Formula & Space group & System & Method & Remark & Result \\
\hline
CsTlCdF₆ & Imma & - & ML-r2SCAN & - & hole mass 1.80 m_e \\
InP₂ & P2₁/c & In vacancy migration, ion charge: 2, path: the easiest & ML-HSE06 on a learned potential's paths & - & migration barrier 1.21 eV \\
boron arsenide (110) covered by Hf₂Pd & - & - & ML-r2SCAN & - & interface energy 0.36 J/m² \\
monolayer tin monosulfide in contact with thallium (0001) & - & - & ML-r²SCAN+rVV10 & - & unrelaxed work of separation 0.49 J/m² \\
SiO₂/HfO₂ (amorphous, oxide dipole layer with In/Sn = 50/50) & - & - & ML-r2SCAN & a learned potential made the glass; this method failed a lab check; the HfO2 is largely crystalline & threshold shift -0.083 V \\
KCdTmTe₃ & Cc & temperature: 300 & ML-r²SCAN+rVV10 & - & mean lattice thermal conductivity with one isotope of each element at 300 K by the Boltzmann equation in r2SCAN 0.73 W/(m K) \\
PrTeCl & P4/nmm & (001) surface, from the bulk band edges & ML-HSE06 & 4f levels left out & ionization energy 6.06 eV \\
bcc elemental chromium & - & single manganese impurity atom & ML-r2SCAN & - & heat of solution from its element 0.26 eV \\